Formula & Space group & System & Theory & Remark & Result \\
\hline
Zn4(P2S6)3 & #12 & H_i center, in the growth that favours it most & ML-r2SCAN+rVV10 with HSE06 band edges & further charges may be stable & midgap formation energy 1.30 eV \\
P42/mnm IrO2(110) on C2/c Ta2O5(100) & - & - & ML-r2SCAN+rVV10 with HSE06 band edges & this method failed a lab check & Φ_Bn 2.33 eV \\
MgInAsTe & Pmn21 & - & ML-r²SCAN & without LO-TO splitting & highest phonon wavenumber at q = 0 (without LO–TO splitting) 280 1/cm \\
ordered Ba2Zr0.875Ti0.125RuO6 & #148 & - & ML-HSE & - & estimated band gap E_g 1.00 eV \\